These calculated values have been blurred a little, so none is exact

silicon, silicon-vacancy-assisted migration of silicon-site antimony, q=-1 by approximate r2SCAN => migration barrier (in all three dimensions) 1.23 eV
monoclinic HfO2 (space group P21/c), Sc on Hf's site next to a vacancy of O by approximate HSE06 => binding energy (positive if they attract) (Sc_Hf(-1) + v_O(-1) → Sc_Hf–v_O(-2)) 0.09 eV
4H-silicon carbide, vacancy-fluorine pair (V<sub>Si</sub>–F<sub>i</sub>) by approximate HSE06 (remark: v_Si–F_i can rearrange into a lower defect) => transition level above valence band (-2/-3) 2.5 eV
HfZrO4 (space group Pc), Mg on Hf's site next to W on Hf's site, an ordered alloy by approximate HSE06 (remark: the host may rearrange around Mg_Hf–W_Hf(+3); the host may rearrange around Mg_Hf–W_Hf(+2)) => transition level above valence band (+3/+2) 0.6 eV